{"compound": "amorphous Al₂O₃ with an Al₃Pt overlayer", "method": "ML-r²SCAN", "remark": "a learned potential made the glass", "unrelaxed work of separation [J/m²]": 1.81}